LaAu6Zr4 (P-6m2) / ML-r²SCAN / ΔEf: -0.64 eV/atom